Estimates, from a fitted model

Table. ML-estimated linear thermal expansion coefficient [10⁻⁶/K].
ClFeO$_3$Te [P2$_1$/c, No. 14] is 13
CuH$_6$O$_6$Pt [Pnnn, No. 48] is 15
Yb0.04Ti0.96Cl4 is 28
diholmium tritelluride (Ho$_2$Te$_3$) is 12
AlCaSbZr$_3$ is 10